compound & space group & theory & result \\
\hline
Bi$_{3}$SnPt$_{4}$In$_{2}$ & P$\bar{4}$m2 & ML-r²SCAN+rVV10 & plasma frequency ω$_{p}$ 4.5 eV \\
OsCuSrO$_{5}$ & C2/c & ML-r²SCAN+U & plasma frequency ω$_{p}$ 1.1 eV \\
PdCa$_{2}$Ge & Amm2 & ML-r2SCAN & plasma frequency ω$_{p}$ 3.5 eV \\
Sn4Ir2Rh & Pnma & ML-r2SCAN & plasma frequency ω$_{p}$ 3.8 eV \\
La4Ni2Sb3Ir2Pd3 & C2/m & ML-r2SCAN & plasma frequency ω$_{p}$ 2.4 eV \\
AgSnMo & P63/mmc & ML-r2SCAN & plasma frequency ω$_{p}$ 3.8 eV \\
Mg$_{2}$CaBa & P4/mmm & ML-r2SCAN & plasma frequency ω$_{p}$ 4.0 eV \\
Na2FeOsO6 & C2/m & ML-r²SCAN+U & plasma frequency ω$_{p}$ 1.6 eV \\
Ga$_{3}$CoMo$_{2}$ & P4$_{1}$32 & ML-r2SCAN & plasma frequency ω$_{p}$ 2.1 eV \\
Sc$_{2}$OS & Pnma & an ML model of the bands' velocities (r²SCAN, with PBEsol's spin-orbit correction) & r2SCAN plasma frequency 1.6 eV \\
Ir$_{2}$Ru$_{2}$LaB & P4/mmm & ML-r2SCAN & plasma frequency ω$_{p}$ 4.5 eV \\
SrW2Si2C & P4/mmm & ML-r2SCAN & plasma frequency ω$_{p}$ 3.7 eV \\
Sc$_{4}$BS$_{3}$ & R$\bar{3}$m & ML-r2SCAN & plasma frequency ω$_{p}$ 3.4 eV \\
IrPt2Ga8 & R-3m & ML-r2SCAN & r2SCAN plasma frequency 5.5 eV \\
Sn$_{3}$Zn$_{2}$Sr$_{3}$ & Cmcm & ML-r2SCAN & plasma frequency ω$_{p}$ 1.3 eV \\
Nb2Rh3Cu & P63/mmc & ML-r2SCAN & plasma frequency ω$_{p}$ 3.6 eV \\